Surrogate-model predictions

Ba3SnO (111) (Pm-3m) with an YCo5 (0001) (P6/mmm) overlayer by ML-estimated r2SCAN+rVV10 => W_sep 2.41 J/m^2
Cu2ZnGeSe4 (001) (I-42m) with a Nb2C (011) (Pnma) overlayer by ML-estimated r2SCAN+rVV10 (remark: this method failed a lab check: work of separation) => W_sep 1.91 J/m^2